{"compound": "Hf2S6Te", "space_group": "C2/m", "system": "aluminum substitutional on hafnium, in the growth that favours it most", "method": "ML-r2SCAN+rVV10 with HSE06 band edges", "remark": "further charges may be stable", "formation energy with Fermi level in mid gap [eV]": 0.34}